formula, symmetry, system, theory, remark, result
Sc3Hf5As8, P-6m2, "neutral As vacancy, As-rich", ML-r2SCAN, -, formation energy 3.70 eV
Nb(110) on W2C(101) (ζ-Fe2N structure), -, -, ML-r2SCAN+rVV10, this method failed a lab check, work of separation 4.81 J/m²
caesium disulfate, C2/c, -, ML-r2SCAN, -, mean linear thermal expansion at 300 K 25.8 ppm/K
ClHMg₅Se₅, Pm, -, ML-HSE06+D3, -, formation energy -1.30 eV/atom
CaGe on top of CdTe (110), -, -, ML-r2SCAN with HSE06 band edges, this method failed a lab check, electron barrier -0.25 eV
Cs2PtSe16, P-4b2, temperature: 300, ML-r2SCAN+rVV10, -, mean lattice thermal conductivity with one isotope of each element at 300 K by the Boltzmann equation in r2SCAN 0.291 W/(m K)
Ge₃LaPd₂Sb₂Y₂, Cm, -, ML-r2SCAN, -, formation energy -0.90 eV/atom
Co13Pd3, Amm2, (010) surface, ML-r2SCAN, -, work function 4.70 eV
Cu18Sc17VO36, P-3m1, "(0001) surface, from the bulk band edges", ML-HSE06, -, ionization potential 5.05 eV
Cmcm Ta3N5(110) on Fm-3m CaF2(110), -, -, ML-r2SCAN+rVV10, this method failed a lab check, work of separation 1.17 J/m²
TiSe on top of c-BN (001), -, -, ML-r2SCAN with HSE06 band edges, this method failed a lab check, electron barrier 3.25 eV
amorphous Si84B16 oxide, -, -, ML-r2SCAN+rVV10, a learned potential made the glass, Young's modulus 56 GPa
Al₃CoFeSc₁₂Ti₃, P4/mmm, -, ML-r2SCAN, -, formation energy -0.16 eV/atom
Ag2In5, P63/mmc, (10-10) surface, ML-r2SCAN, -, surface energy 0.47 J/m2
MgCd2Se2S, Cmc21, "F on Se's site, in the growth that favours it most", ML-r2SCAN+rVV10 with HSE06 band edges, further charges may be stable, formation energy with Fermi level in mid gap 1.12 eV
glassy Ge₀.₁₇As₀.₀₉Te₀.₂₂S₀.₅₂, -, -, an ML model of a learned potential, -, density 3.44 g/cm³
V3GaCN, P-3m1, (10-11) surface, ML-r2SCAN, -, work function 3.96 eV
Bi₂KLi₂SbSr₃, P4mm, -, ML-r2SCAN+rVV10, -, shear modulus 20.7 GPa
monolayer PtS2 on NbC(100), -, -, ML-r2SCAN+rVV10, -, unrelaxed work of separation 1.12 J/m²
Mn2Fe3Co5Si5, Pm, -, ML-HSE06, -, estimated band gap 0.00 eV
B₂Pb₃Ru₄, I4/mmm, "B diffusion via vacancies, path: the easiest", ML-r2SCAN on a learned potential's paths, -, migration barrier 2.22 eV
LiNdO2, Pnma, -, ML-r2SCAN, -, hole mass 2.35 m_e
Be₂MgS₃ (010) surface, Cc, from the bulk band edges, ML-r2SCAN, -, ionization potential 6.39 eV
Hg₈Ir₈O₂₇, P4̄m2, -, ML-r2SCAN, -, bulk modulus 177 GPa
TiTe on top of c-BN (110), -, -, ML-r2SCAN, -, interface energy 2.45 J/m²
Na4Ac3NpS8, R-3m, "Na on Ac's site, in the growth that favours it most", ML-r2SCAN with HSE06 band edges, further charges may be stable, formation energy with Fermi level in mid gap 0.04 eV
Cs₄S₃Sb₃, P1, -, ML-r2SCAN, -, bulk modulus 10.0 GPa
glassy Zn₀.₇₂Si₀.₁₅Ge₀.₁₃O₁.₂₈, -, -, ML-r2SCAN, a learned potential made the glass, static dielectric constant 10.5
Mg2Cd3S5, I-4m2, at 300 K, ML-r2SCAN+rVV10, -, isotopically pure lattice thermal conductivity 7.7 W/(m K)
CdMo₃O₁₂Th, P6₃/m, -, ML-r2SCAN, -, hole mass 12.6 m_e
BaSrAl4O8, Imm2, -, "ML-r2SCAN, quasi-harmonic to first order", -, mean linear thermal expansion at 300 K by r2SCAN 7.3 10⁻⁶/K
gamma-dicalcium germanate, -, -, ML-r2SCAN, -, electronic permittivity by r2SCAN 2.99